Surrogate-model predictions

[ML-predicted r2SCAN+rVV10] R32 Ni3S2(10-11) on I41md NbP(001): work of separation = 3.23 J/m²
[ML-predicted r2SCAN+rVV10] film of cubic C (110) on Cu₂CdGeTe₄ (110): work of separation = 1.54 J/m²
[ML-predicted r2SCAN+rVV10] film of IrO₂ (101) on Ti₃AlN (100): work of separation = 4.83 J/m²
[ML-predicted r2SCAN+rVV10] film of K₂PtS₂ (001) on K₂PdCl₄ (001): work of separation = 0.8 J/m²
[ML-predicted r2SCAN+rVV10] Fm-3m TiN(100) on P4/nmm InBi(001): work of separation = 0.69 J/m²
[ML-predicted r2SCAN+rVV10] P-1 HfZrO4(001) [baddeleyite (001)] on R-3m KLaO2(10-14): work of separation = 1.63 J/m²
[ML-predicted r2SCAN+rVV10] film of NbGe₂ (0001) on cubic GeTe (110) (remark: this method failed a lab check: work of separation): work of separation = 1.56 J/m²
[ML-predicted r2SCAN+rVV10] I4/mmm Pt2Si(100) on Pnma CoB(210): work of separation = 3.24 J/m²
[ML-predicted r2SCAN+rVV10] film of AlTi₄N₃ (0001) on LaYO₃ (110) (remark: this method failed a lab check: work of separation): work of separation = 2.38 J/m²
[ML-predicted r2SCAN+rVV10] I4/mmm TiGa3(112) on P42/mnm TaO2(110): work of separation = 1.5 J/m²
[ML-predicted r2SCAN+rVV10] film of fcc Co (100) on Nb₂B₃ (111): work of separation = 4.03 J/m²
[ML-predicted r2SCAN+rVV10] Cmcm ZrSi2(021) on P-1 In4Sn3O12(001) (remark: this method failed a lab check: work of separation): work of separation = 2.08 J/m²
[ML-predicted r2SCAN+rVV10] film of β-W (110) on V₈N (100): work of separation = 5.59 J/m²
[ML-predicted r2SCAN+rVV10] rhombohedral perovskite-structured LaAlO₃ (101̄4) covered by NiAl (110) (remark: this method failed a lab check: a work of adhesion's change between two substrates): work of separation = 1.57 J/m²
[ML-predicted r2SCAN+rVV10] Cmcm SrSn(010) on P6/mmm ThIr5(10-10): work of separation = 2.43 J/m²
[ML-predicted r2SCAN+rVV10] film of ErMg (100) on ErAs (100): work of separation = 1.98 J/m²
[ML-predicted r2SCAN+rVV10] FeSi-structured RhSi (110) covered by K (110) (remark: this method has passed no lab check, and failed one on pairs that react): work of separation = 1.28 J/m²
[ML-predicted r2SCAN+rVV10] film of ThO₂ (111) on cubic C (110): work of separation = 1.64 J/m²
[ML-predicted r2SCAN+rVV10] Fd-3m MgCu2(111) on P63/mmc MoS2(0001) (remark: this method failed a lab check: work of separation): work of separation = 0.97 J/m²
[ML-predicted r2SCAN+rVV10] molybdenum disilicide-structured WSi₂ (110) covered by Au (111) (remark: this method has passed no lab check, and failed one on pairs that react): work of separation = 2.6 J/m²
[ML-predicted r2SCAN+rVV10] film of Pb (100) on NaBr (100) (remark: this method failed a lab check: work of separation): work of separation = 0.27 J/m²
[ML-predicted r2SCAN+rVV10] film of Nb (111) on RbLuSe₂ (101̄4) (remark: this method failed a lab check: work of separation): work of separation = 1.25 J/m²
[ML-predicted r2SCAN+rVV10] film of NiB (110) on AgBr (111) (remark: this method failed a lab check: work of separation): work of separation = 1.26 J/m²
[ML-predicted r2SCAN+rVV10] film of TmMg (110) on InGaSb₂ (001) [zincblende (100)] (remark: this method failed a lab check: work of separation): work of separation = 2.05 J/m²
[ML-predicted r2SCAN+rVV10] film of rhombohedral Al₂O₃ (011̄2) on AlAsO₄ (011̄2): work of separation = 1.73 J/m²
[ML-predicted r2SCAN+rVV10] film of TiSi₂ (111) (Fddd) on TiB (001): work of separation = 3.42 J/m²
[ML-predicted r2SCAN+rVV10] W-terminated tungsten carbide-structured WC (0001) covered by Pt (111) (remark: this method has passed no lab check, and failed one on pairs that react): work of separation = 5.69 J/m²
[ML-predicted r2SCAN+rVV10] film of MgCl₂ (0001) on LuNiSb (100): work of separation = 0.41 J/m²
[ML-predicted r2SCAN+rVV10] film of CuAu (110) on Zr₂Ni (211): work of separation = 3.82 J/m²
[ML-predicted r2SCAN+rVV10] film of Hf₂S (0001) on Ca (111): work of separation = 2.54 J/m²
[ML-predicted r2SCAN+rVV10] film of Zn₃Mo₂O₉ (001) on CdAs₂ (100): work of separation = 0.53 J/m²
[ML-predicted r2SCAN+rVV10] film of V₃Sb (100) on K₂PtCl₄ (001) (remark: this method failed a lab check: work of separation): work of separation = 0.71 J/m²